Machine-learning estimates, not calculations

{"compound": "SiC", "system": "As interstitial carrying total charge 0, 4H", "method": "ML-r2SCAN", "migration enthalpy [eV]": 1.66}